ML estimates for known or invented materials (not first-principles results).

Calculations on ordered Sr2Si0.5Ge0.5O4 (P3_121, No. 152) with ML-r²SCAN (remark: without LO-TO splitting) yield a top optical phonon of 934 cm-1. With ML-r²SCAN and r²SCAN+rVV10, we obtain for IrLaBa3S6 (R-3c, No. 167) a static permittivity of 13.8. Calculations on TiCa4N4 (P-1, No. 2) with ML-r²SCAN yield a static permittivity of 15.4. With ML-r²SCAN+U, we obtain for AcSbV2S6 (R3, No. 146) a shear modulus of 26.8 GPa. Calculations on a (110)-oriented surface of FeNi (P4/nmm, No. 129) with ML-r²SCAN yield a work function of 4.82 eV. With ML-HSE06, we obtain for a (01-18)-oriented surface of Al2Ba2Te5 (R-3m, No. 166) (from the bulk band edges) an ionization energy of 4.82 eV. Calculations on BL SiSb2 with ML-r²SCAN+rVV10 (remark: this method failed a lab check) yield a work of separation of 0.321 J/m². With ML-r²SCAN+rVV10, we obtain for amorphous Si60In33Ti7 oxide (remark: a learned potential made the glass) a density of 3.75 g/cm³. Calculations on K2Po(OH)6 (R-3) with ML-r²SCAN yield a bulk modulus of 27.8 GPa. With ML-r²SCAN, we obtain for crystalline V3W on amorphous ZrO2 (remark: a learned potential made the glass; this method failed a lab check) an effective work function of 3.74 eV. Calculations on ScRbCs2B2O6 (P-31c, No. 163) with ML-r²SCAN0 yield an electronic permittivity of 2.80. Calculations on BL CrS2Cl2 with ML-r²SCAN+rVV10 (remark: this method failed a lab check) yield a work of separation of 0.215 J/m². With ML-DD-RSH-CAM, we obtain for a Nb-on-Zr substitution in ZrBaO3 (R-3c, No. 167) (remark: further charges may be stable) a transition level above valence band (+1/0) of 4.39 eV. With ML-HSE06 + spin-orbit coupling, we obtain for Cd0.75Mg0.25Se/Hg0.4375Mg0.5625Se on In0.125Al0.875Sb(001) (remark: this method failed a lab check) a hole barrier from the first layer into the second of -0.09 eV. Calculations on Tb3CoGaS7 (P63) with ML-r²SCAN yield an electronic permittivity by r2SCAN of 7.19. Calculations on ML antimonene contacted by hafnium (0001) with ML-r²SCAN+rVV10 yield a unrelaxed work of separation of 1.93 J/m².